Machine-learning estimates for real and hypothetical materials (not simulated directly)

When CsY(TeO3)2 (space group Pnma) is calculated with ML-DFT-r2SCAN, the average LTC at room temperature excluding isotope scattering, from r2SCAN Boltzmann transport calculations is 0.93 W/mK.
We ran ML-DFT-r2SCAN on Mg₃ZrY₄ (space group #140) and found that its E_form is -0.02 eV per atom.
When a-HfSiO₄ with a crystalline RuV metal gate, with 4.5 interfacial O atoms per nm² is calculated with ML-DFT-r2SCAN (remark: a learned potential made the glass), the unrelaxed W_sep is 1.69 J/m2.
We ran ML-DFT-r2SCAN on Cu₃MnY₈O₁₆ (space group #14) and found that its E_form is -3.08 eV per atom.
We ran ML-r²SCAN+U on PuFr₂Br₆ (space group #225) and found that its estimated E_gap is 1.36 eV.
When the (10-11) surface of Mn2V5N4 (space group P-6m2) is calculated with ML-DFT-r2SCAN, the E_surf is 2.31 J/m2.
We ran ML-r²SCAN with HSE06 band edges on the TaSn₂/GaAs(110) metal-semiconductor junction (remark: this method failed a lab check) and found that its Φ_Bn is 0.76 eV.
We ran an ML model of a dielectric-dependent hybrid + SOC on the BaHfₓGe₁₋ₓO₃ (x = 0.5)–LaAlₓSc₁₋ₓO₃ (x = 0.25) heterointerface on NaNbO₃(001) (remark: this method failed a lab check) and found that its valence band discontinuity ΔE_v (positive if higher in BaHf₀.₅Ge₀.₅O₃) is -0.46 eV.
We ran ML-DFT-r2SCAN on amorphous Si57Al25Ta18 oxide (remark: a learned potential made the glass) and found that its energy of formation is -2.95 eV per atom.
When Ba in dilute solid solution in Ga (space group #191) is calculated with ML-DFT-r2SCAN, the enthalpy of dissolution of the solute from its elemental form is 0.92 eV.
When amorphous FeTaB (atomic ratio Fe:Ta:B = 83:11:6) is calculated with ML-DFT-r2SCAN (remark: a learned potential made the glass), the formation energy E_f is 0.12 eV per atom.
We ran ML-DFT-r2SCAN on NiLa₂Ge (space group #38) and found that its shear modulus G is 19.8 GPa.
When Se in dilute solid solution in Cu (space group #225) is calculated with ML-DFT-r2SCAN, the enthalpy of dissolution of the solute from its elemental form is 0.71 eV.
We ran ML-DFT-r2SCAN on NpLiNaO₄ (space group #74) and found that its hole effective mass is 27.4 m0.
When amorphous Al–Bi–Nb–O (14.8 at.% Al, 14.8 at.% Bi, 7.4 at.% Nb and 63 at.% O) is calculated with ML-r²SCAN+rVV10 (remark: a learned potential made the glass), the E is 75 GPa.
We ran ML-DFT-r2SCAN on Nb4GaB (space group P4/mcc) and found that its K_0 is 199 GPa.
When VHf₂Nd₂AsO₁₂ (010) (space group #2) is calculated with ML-DFT-r2SCAN, the E_surf is 0.93 J/m2.
We ran ML-r²SCAN+rVV10 with HSE06 band edges on R3̄m CdCl₂(0001) on P3₁21 AlPO₄(0001) and found that its valence band discontinuity ΔE_v (positive if higher in CdCl₂) is -0.19 eV.
When NaSbO3/Ba0.5Sr0.5TiO3 on Ba0.5Sr0.5TiO3(001) is calculated with an ML model of a dielectric-dependent hybrid + SOC (remark: this method failed a lab check), the conduction band discontinuity ΔE_c (positive if higher in Ba₀.₅Sr₀.₅TiO₃) is 1.25 eV.
When the InAs₁₋ₓPₓ (x = 0.5625)–AlAs₁₋ₓSbₓ (x = 0.8125) heterointerface on In₀.₈₇₅Ga₀.₁₂₅As(001) is calculated with ML-HSE06 + SOC (remark: this method failed a lab check), the valence band discontinuity ΔE_v (positive if higher in InAs₀.₄₃₇₅P₀.₅₆₂₅) is -0.34 eV.
We ran ML-r²SCAN+rVV10 on amorphous Si67Al33 oxynitride with 66% N (remark: a learned potential made the glass) and found that its density is 2.97 g/cm³.
When P4/nmm SmSF(001) on F4̄3m AlSb(110) is calculated with ML-r²SCAN+rVV10 with HSE06 band edges (remark: 4f levels left out), the valence band discontinuity ΔE_v (positive if higher in SmSF) is -2.17 eV.
When the (100) surface of La3Cu2Ga9 (space group Immm) is calculated with ML-DFT-r2SCAN, the work function Φ is 3.85 eV.
When Zn₂Al₅MgCa₃Li₇ (space group #127) is calculated with ML-DFT-r2SCAN, the E_form is -0.17 eV per atom.
When amorphous Si74Sc10Li8Ca8 oxide is calculated with ML-r²SCAN+rVV10 (remark: a learned potential made the glass), the E is 67 GPa.
We ran ML-r²SCAN+rVV10 on BaNaAs (space group #189) (remark: without LO-TO splitting) and found that its maximum zone-center phonon frequency (no LO-TO splitting) is 189 cm-1.
We ran ML-DFT-r2SCAN on the (131) surface of Ca3ScGaGeS8 (space group C2) and found that its E_surf is 0.53 J/m2.
When H at an interstitial site in SnMgCu₂Te₄ (space group #121) is calculated with an ML model of the study of a defect (r²SCAN+rVV10, against HSE06's band edges) (remark: further charges may be stable), the defect formation energy for a midgap Fermi level, minimized over the allowed atomic chemical potentials is 1.75 eV.
We ran an ML model of a dielectric-dependent hybrid + SOC on the PbSnO₃–BaₓPb₁₋ₓZrO₃ (x = 0.5) heterointerface on PbSnO₃(001) (remark: this method failed a lab check) and found that its conduction band discontinuity ΔE_c (positive if higher in Ba₀.₅Pb₀.₅ZrO₃) is 1.23 eV.
When the (01-12) surface of Ba3NiNb2O9 (space group P-3m1) (from the bulk band edges) is calculated with ML-DFT-HSE06, the ionisation energy is 6.29 eV.
We ran ML-DFT-r2SCAN on the (012) surface of Dy2ScGe (space group P21/m) and found that its work function Φ is 3.34 eV.
We ran ML-DFT-r2SCAN on RhRe₂HoSr₅Ba₄O₁₈ (space group #2) (remark: 4f levels left out) and found that its estimated E_gap is 0.15 eV.